Estimated by a model fitted to DFT

Task: estimate the ML-estimated HSE06 result for a single Mn atom replacing Zr adjacent to one F atom in place of a host O atom in Hf0.5Zr0.5O2 in hafnia's polar orthorhombic form, with Hf and Zr in alternate (001) planes.
Answer: binding energy for E_F pinned at the host's own trapped hole's level -0.39 eV

Q: What does ML-predicted HSE06 give for interstitial F and a single Cl interstitial on neighbouring sites in diamond cubic Si?
A: The binding energy in the neutral charge state is 1.94 eV.

Q: What does estimated HSE06 give for C on O's site next to interstitial Be in monoclinic ZrO2 (space group P21/c)?
A: The charge-neutral pair binding energy is 4.93 eV.

Task: estimate the surrogate HSE06 result for Cu at a site normally held by Ga and interstitial Ga on neighbouring sites in β-Ga2O3.
Answer: charge-conserving binding energy for Cu_Ga(0) + Ga_i(+3) → Cu_Ga–Ga_i(+3) 1.01 eV

Q: What does ML-predicted HSE06 give for As occupying one In site paired with one Sn atom in place of a host In atom at nearest-neighbour distance in c-In2O3?
A: The complex binding energy for total charge +3 is -0.56 eV.

Task: estimate the estimated HSE06 result for S in place of one O atom next to a missing O atom in cubic Sc2O3 (space group Ia-3).
Answer: neutral complex dissociation energy 0.24 eV

Q: What does ML-HSE06 give for the Cl_O substitutional defect directly beside a single Ga atom replacing Ge in α-quartz GeO2 (space group P3121)?
A: The reaction energy gain for Cl_O(+1) + Ga_Ge(0) → Cl_O–Ga_Ge(+1) is 0.83 eV.

Q: What does ML-estimated HSE06 give for a complex of Ta substituting for Si and the Zr vacancy in ZrSiO4 (space group I41/amd)?
A: The binding energy of the complex formed via Ta_Si(+1) + v_Zr(-2) → Ta_Si–v_Zr(-1) is 1.69 eV.

Q: What does estimated HSE06 give for one Mg atom in place of a host Ga atom immediately neighbouring a single Hf atom replacing Ga in wurtzite GaN?
A: The complex binding energy with E_F at mid-gap is 0.54 eV.

Q: What does ML-HSE06 give for a nearest-neighbor pair of W at a Mo site and Mg replacing a Mo atom in molybdenite (MoS2) (space group P63/mmc)?
A: The binding energy for all-neutral constituents is 0.03 eV.

Q: What does estimated HSE06 give for Ta occupying one W site adjacent to Ga occupying one W site in 2H-WSe2 (space group P63/mmc)?
A: The neutral-state association energy is 0.56 eV.

Q: What does ML-estimated HSE06 give for the Zn_Si-H_i complex in α-quartz SiO2?
A: The binding energy of the -3 complex is -1.29 eV.